Formula & Symmetry & System & Method & Remark & E(0/+) - E_VBM [eV] \\
\hline
tetragonal Cu₂MgSnSe₄ (copper magnesium tin selenide) & I4̄ & zinc incorporated on the copper sublattice & ML-r²SCAN with HSE06 band edges & further charges may be stable & 0.98 \\
trigonal CaGeSeO₆ & P312 & chlorine incorporated on the oxygen sublattice & ML-r²SCAN with HSE06 band edges & further charges may be stable & 3.66 \\
LaSiBO₅ stillwellite & P3₁ & oxygen vacancy & ML-DD-RSH-CAM & further charges may be stable & 5.53 \\
cubic Zn₃BN₃ & P2₁3 & carbon incorporated on the nitrogen sublattice & ML-r²SCAN with HSE06 band edges & further charges may be stable & 0.36 \\
cubic Ge (germanium) & Fd3̄m & interstitial copper atom & ML-DD-RSH-CAM & further charges may be stable & 1.03 \\
Lu2WO6 & P212121 & C on O's site & ML-HSE06 & further charges may be stable & 3.33 \\
monoclinic Sr₂P₂O₇ (strontium diphosphate) & C2/m & gold incorporated on the strontium sublattice & ML-r²SCAN with HSE06 band edges & further charges may be stable & 1.14 \\
Ag3AuS2 & R32 & Cl on Au's site & ML-r²SCAN+rVV10 with HSE06 band edges & further charges may be stable & 0.67 \\
orthorhombic Sr₂GaAsTe₅ & Cmc2₁ & interstitial hydrogen atom & ML-HSE06 & further charges may be stable & 0.93 \\
orthorhombic ZnBeO₂ & Pna2₁ & antisite oxygen on the zinc sublattice & ML-DD-RSH-CAM & further charges may be stable & 2.25 \\
tetragonal Ba₃Sn₂ & P4₃2₁2 & rhodium incorporated on the tin sublattice & ML-HSE06 & further charges may be stable & 0.24 \\
monoclinic Mg₂Hg₇Se₅S₄ & P2₁/c & antisite sulfur on the magnesium sublattice & ML-r²SCAN+rVV10 with HSE06 band edges & further charges may be stable & 0.51 \\
tetragonal MgHgCd₂S₄ & I4̄2m & titanium incorporated on the mercury sublattice & ML-HSE06 & further charges may be stable & 1.98 \\
monoclinic Zn₂Si₂As₃P & C2 & aluminum incorporated on the zinc sublattice & ML-HSE06 & further charges may be stable & 1.77 \\
monoclinic TeO₂ (tellurium dioxide) & C2/c & niobium incorporated on the tellurium sublattice & ML-HSE06 & further charges may be stable & 2.35 \\
trigonal Se (selenium) & P3₁21 & fluorine at a substitutional site & ML-HSE06 & further charges may be stable & 0.30 \\
Sc3In2N5 & P-3m1 & Sc on N's site & ML-r²SCAN with HSE06 band edges & further charges may be stable & 1.29 \\
rhombohedral InAlSb₂ & R3m & silicon incorporated on the aluminum sublattice & ML-r²SCAN+rVV10 with HSE06 band edges & further charges may be stable & 1.04 \\
cubic Sr₃Au₃Sb₄ & I4̄3d & samarium incorporated on the strontium sublattice & ML-r²SCAN with HSE06 band edges & further charges may be stable; 4f levels left out & 0.68 \\
orthorhombic Rb₄GePtSe₄ & Ima2 & arsenic incorporated on the selenium sublattice & ML-r²SCAN with HSE06 band edges & further charges may be stable & 0.32 \\
La3SbO3 & C2/m & Te on Sb's site & ML-DD-RSH-CAM & further charges may be stable & 0.80 \\
cubic SrTe (strontium telluride) & Fm3̄m & sulfur incorporated on the tellurium sublattice & ML-r²SCAN+rVV10 with HSE06 band edges & further charges may be stable & 0.01 \\
tetragonal RbIO₄ (rubidium periodate) & I4₁/a & fluorine incorporated on the oxygen sublattice & ML-r²SCAN with HSE06 band edges & further charges may be stable & 2.42 \\
Sr2CaSe3 & P-3m1 & La on Ca's site & ML-r²SCAN+rVV10 with HSE06 band edges & further charges may be stable & 2.94 \\